Surrogate-model predictions for real and hypothetical materials (not first-principles results):

We ran ML-HSE06 on an O substitutional on F in trigonal K<sub>2</sub>GeF<sub>6</sub> (remark: further charges may be stable) and found that its (+/0) CTL above the VBM is 1.83 eV.

When a Hf vacancy in PdHf<sub>3</sub>S<sub>8</sub> (No. 1) is calculated with ML-HSE06 (remark: further charges may be stable), the (+/0) CTL above the VBM is 0.38 eV.

When an O vacancy in Nb<sub>2</sub>CuO<sub>6</sub> (No. 14) is calculated with ML-r2SCAN with HSE06 band edges (remark: further charges may be stable), the (+/0) CTL above the VBM is 2.99 eV.

We ran ML-r2SCAN+rVV10 with HSE06 band edges on an Ir-on-Ge antisite in GeIrTe (No. 14) (remark: further charges may be stable) and found that its (+/0) CTL above the VBM is 0.41 eV.

We ran ML-HSE06 on interstitial H in BP (P63mc) (remark: further charges may be stable) and found that its (+/0) CTL above the VBM is 0.81 eV.

We ran ML-r2SCAN with HSE06 band edges on a Tm substitutional on Zn in Zn<sub>5</sub>Se<sub>4</sub>S (No. 160) (remark: further charges may be stable; 4f levels left out) and found that its (+/0) CTL above the VBM is 2.43 eV.

We ran ML-HSE06 on a Cr substitutional on Mg in MgSr<sub>2</sub>As<sub>2</sub> (No. 36) (remark: further charges may be stable) and found that its (+/0) CTL above the VBM is 0.28 eV.

We ran ML-DD-RSH-CAM on C vacancy in C14H12N4 (P-1) (remark: further charges may be stable) and found that its (+/0) CTL above the VBM is 0.61 eV.

We ran ML-HSE06 on an O-on-N antisite in NbON (No. 14) (remark: further charges may be stable) and found that its (+/0) CTL above the VBM is 2.71 eV.

We ran ML-HSE06 on a native Zr interstitial in TaZrSiBO<sub>8</sub> (No. 119) (remark: further charges may be stable) and found that its (+/0) CTL above the VBM is 4.78 eV.

When P vacancy in ZnSnAsP (I212121) is calculated with ML-HSE06 (remark: further charges may be stable), the (+/0) CTL above the VBM is 0.43 eV.

When Cl on S's site in ZnSc2S4 (Fd-3m) is calculated with ML-HSE06 (remark: further charges may be stable), the (+/0) CTL above the VBM is 1.56 eV.